Within ML-r²SCAN+rVV10, IN$_2$F in P2$_1$2$_1$2$_1$ (evaluated at temperature T = 300 K) is found to have an isotopically pure lattice thermal conductivity of 1.58 W m-1 K-1.

Sn$_4$HfAs$_4$ (tin hafnium arsenide) in P-43n (temperature: 300) was studied in ML-r²SCAN+rVV10, where its direction-averaged phonon thermal conductivity of the isotopically pure crystal at 300 K from the Boltzmann transport equation with r2SCAN equals 4.1 W m-1 K-1.

Ca11(CN2)2N6 in P42/mnm was studied in ML-r2SCAN, where its direction-averaged phonon thermal conductivity of the isotopically pure crystal at 300 K from the Boltzmann transport equation with r2SCAN equals 1.92 W m-1 K-1.

Within ML-r2SCAN, LuVCu2Sb2 in I-42d (temperature: 300) is found to have a direction-averaged phonon thermal conductivity of the isotopically pure crystal at 300 K from the Boltzmann transport equation with r2SCAN of 3.9 W m-1 K-1.